Formula  Symmetry  System  Theory  Remark  Result
Mg2NiPt  No. 139  (1 0 5) slab  ML-r2SCAN  -  electron work function 3.95 eV
Y4OsTe  No. 62  -  ML-r2SCAN  without LO-TO splitting  top zone-centre optical mode 200 cm-1
NbGaGe  No. 153  neutral V_Ge center, Ge-rich  ML-r2SCAN  -  formation energy 2.05 eV
NiRuIr2  No. 99  -  ML-r2SCAN  -  plasma energy ħω_p 6.41 eV
Sr2Zn6Ni5Sn4  No. 65  -  ML-r2SCAN  -  modulus of elasticity in shear 40.2 GPa
Si-Hf-Ti-O glass (cation ratio Si:Hf:Ti = 50:34:16)  -  -  ML-r2SCAN  a learned potential made the glass  DC dielectric constant 9.2
CrGaB2O6  No. 167  V_O center  ML-DD-RSH-CAM  further charges may be stable  trap level Et − Ev (+1/0) 3.98 eV
interface between Pd3P and SiGe (110)  -  -  ML-r2SCAN  -  interfacial energy γ 0.13 J/m^2
Mg2TiGeN4  No. 6  -  ML-r2SCAN  -  E_f -1.03 eV/atom
GdMg3In3Rh2  No. 2  -  ML-r2SCAN  -  plasma energy ħω_p 3.58 eV
amorphous Mo60B30Hf10  -  -  ML-r2SCAN  a learned potential made the glass  formation energy relative to the pure elements -0.06 eV/atom
K4Re2O9  No. 130  -  ML-r2SCAN0  without LO-TO splitting  top zone-centre optical mode 985 cm-1
interface between LaGe and AlGaN2 (000-1)  -  -  ML-r2SCAN with HSE06 band edges  this method failed a lab check  Schottky barrier Φn 2.16 eV
Lu2Ir5Bi4  Fmmm  -  ML-r2SCAN  -  modulus of elasticity in shear 29.6 GPa
monoclinic double perovskite Sr2LuTaO6  -  -  ML-r2SCAN  -  valence-band hole effective mass 4.2 mₑ
K5Ti3F14  No. 176  -  ML-r2SCAN+U  -  effective mass of electrons 34 mₑ
Tm3B5O12  No. 53  Mg_Tm center  ML-DD-RSH-CAM  further charges may be stable; 4f levels left out  trap level Et − Ev (0/-1) 1.98 eV
RbIrCdH6  No. 149  -  ML-r2SCAN  -  effective mass of electrons 0.83 mₑ
Cu2Ga2O5  Pna21  -  ML-r2SCAN+U  -  bulk modulus K 161 GPa
Cs2AgYBr6  I4/m  (101) surface  ML-r2SCAN  -  E_vac − E_VBM 6.15 eV
TaBO4 (110) (I41/amd)/NaF (100) (Fm-3m) stack  -  -  ML-r2SCAN+rVV10 with HSE06 band edges  -  ΔEv (TaBO4 relative to NaF) 1.40 eV
C13H9CdNO4  No. 15  (1 3 -1) slab  ML-r2SCAN+rVV10  -  surface energy γ 0.25 J/m^2
MgYTaON glass (26.1 at.% Mg, 11.8 at.% Y, 5.7 at.% Ta, 53.7 at.% O and 2.8 at.% N)  -  -  ML-r2SCAN  a learned potential made the glass  energy of formation (E_form) -2.97 eV/atom
glassy Co-Mo-B (23 at.% Mo and 19 at.% B, balance Co)  -  -  ML-r2SCAN  a learned potential made the glass  mass per unit volume 8.89 g/cc
KTaxNb1−xO3 (x = 0.5)/PbZrO3 heterojunction (substrate: BaTiO3(001))  -  -  an ML model of a dielectric-dependent hybrid + spin-orbit coupling  this method failed a lab check  ΔEv (KTa0.5Nb0.5O3 relative to PbZrO3) -0.85 eV
AlxGa1−xN (x = 0.0625)/InxGa1−xN (x = 0.0625) heterojunction (substrate: Al0.1875Ga0.8125N(0001))  -  -  ML-HSE06 + spin-orbit coupling  this method failed a lab check  ΔEv (Al0.0625Ga0.9375N relative to In0.0625Ga0.9375N) -0.14 eV
Cr3Pd12Ag  No. 2  -  ML-r2SCAN  -  E_f -0.11 eV/atom
ZrNCl monolayer contacted by Co (0001)  -  -  ML-r2SCAN+rVV10 with HSE06 band edges  this method failed a lab check  Schottky barrier Φn 0.24 eV
Ru2Se3S  No. 4  (1 0 -1) slab  ML-r2SCAN+rVV10  -  E_vac − E_VBM 5.06 eV
Mg5InTe3As2  No. 160  -  ML-r2SCAN+rVV10  -  estimated band-gap energy 0.00 eV
ZrPa14Be2Si7Ru42  No. 58  -  ML-r2SCAN+rVV10  -  modulus of elasticity in shear 94 GPa
AsSb  No. 12  -  ML-r2SCAN+rVV10  -  modulus of elasticity in shear 17.8 GPa